Machine-learning estimates, not calculations

Pm-3m BaNbO3(100) on P6/mmm YSi2(10-11)
functional: ML-estimated r2SCAN+rVV10
separation work: 1.23 J/m²

trigonal Ti₃O(101̄0)/cubic HfMo₂(111) interface
functional: ML-estimated r2SCAN+rVV10
separation work: 4.49 J/m²

cubic ZnSe₂(100)/cubic BaF₂(110) interface
functional: ML-estimated r2SCAN+rVV10
separation work: 0.29 J/m²

tetragonal Co₂B(101)/cubic Pd₃Sn(100) interface
functional: ML-estimated r2SCAN+rVV10
separation work: 3.69 J/m²

cubic ZrRh₃(110)/orthorhombic YGe₃(010) interface
functional: ML-estimated r2SCAN+rVV10
separation work: 4.42 J/m²

rhombohedral AgScO₂(011̄2)/cubic MgTe₂(100) interface
functional: ML-estimated r2SCAN+rVV10
separation work: 0.58 J/m²

I41/amd Mo2N(100) on P63/mcm Hf5Si3(10-11)
functional: ML-estimated r2SCAN+rVV10
separation work: 3.51 J/m²

F-43m GaP(110) on Cmce Bi2TeO6(010)
functional: ML-estimated r2SCAN+rVV10
separation work: 1.43 J/m²

rhombohedral B₆P(0001)/cubic GeTe(100) interface
functional: ML-estimated r2SCAN+rVV10
separation work: 2.25 J/m²

monoclinic Ba₂TiO₄(001)/monoclinic BiVO₄(110) interface
functional: ML-estimated r2SCAN+rVV10
separation work: 0.94 J/m²

Be(0001) on LaInO3(100) (orthorhombic perovskite structure)
functional: ML-estimated r2SCAN+rVV10
remark: this method failed a lab check: a work of adhesion's change between two substrates
ideal work of separation (W_sep): 1.93 J/m²

cubic ZnSe(110)/cubic NaCl(110) interface
functional: ML-estimated r2SCAN+rVV10
separation work: 0.67 J/m²

tetragonal WSi₂(110)/trigonal CaCd₂As₂(101̄1) interface
functional: ML-estimated r2SCAN+rVV10
remark: this method failed a lab check: work of separation
separation work: 1.51 J/m²

cubic ThSe(100)/orthorhombic Pt₂Ge₃(100) interface
functional: ML-estimated r2SCAN+rVV10
separation work: 2.08 J/m²

C2/m TaSb2(10-1) on P6/mmm LaZn5(11-21)
functional: ML-estimated r2SCAN+rVV10
separation work: 1.62 J/m²

Fe(110) deposited on LiF(001)
functional: ML-estimated r2SCAN+rVV10
remark: this method failed a lab check: a work of adhesion's change between two substrates
ideal work of separation (W_sep): 0.41 J/m²